These calculated values have been blurred a little, so none is exact

Formula; Space group; System; Method; Migration energy (E_m) for three-dimensional transport [eV]
anatase TiO2; I41/amd; interstitial Fe (Fe_i) diffusion, charge state +3, unpaired electrons: 5; approximate HSE06 hybrid DFT; 1.49